the β-Al0.75In0.5Ga0.75O3/β-(AlxGa1−x)2O3 (x = 0.625) interface, pseudomorphic on β-Al0.75In0.5Ga0.75O3(−201) was studied in an ML model of a dielectric-dependent hybrid + SOC (remark: this method failed a lab check), where its valence band discontinuity ΔE_v (positive if higher in β-Al0.75In0.5Ga0.75O3) equals 0.45 eV.